About these data: all values are estimated by a machine-learned model of the named method and are neither calculated nor measured. Some random noise has been added.

If ML-predicted HSE06 is used for Pt occupying one Ge site next to the Ta_i defect in germanium, the resulting binding energy (energy released when two neutral defects form a neutral pair) is about 1.7 eV.
The ML-predicted HSE06 result for the interstitial-to-cluster binding energy of the Pt interstitial trapped by a vacancy decorated with four As on adjacent substitutional sites in Ge (Fd-3m) (remark: all defects neutral) is about 2.6 eV.
Note that the ML-predicted HSE06 cluster binding energy (isolated neutral vacancy and dopants minus the neutral cluster) for a single AlMg3V defect in Si is about 5.86 eV.
ML-predicted HSE06 predicts the incremental binding energy (separate cluster and interstitial minus the combined complex, all neutral) for a single Ni interstitial trapped by the dopant-decorated vacancy As3V in germanium to be 2.8 eV.
Estimated binding energy (energy released when two neutral defects form a neutral pair) for one As atom in place of a host Si atom immediately neighbouring one O atom in place of a host Ge atom in SiGe (F-43m) (ML-predicted HSE06): 1.3 eV.
ML-predicted HSE06 | a pair of adjacent defects in SiGe, ordered as zinc blende (the real alloy is random) comprising substitutional Zn on the Ge site and In at a site normally held by Si | neutral-pair binding energy (positive when the pair is more stable than its separate neutral parts) | 0.6 eV
Note on the Zn-on-Ge substitution immediately neighbouring an extra Ni atom between lattice sites in SiGe, ordered as zinc blende (the real alloy is random) (remark: all defects neutral): binding energy with ML-predicted HSE06 is 1.8 eV.
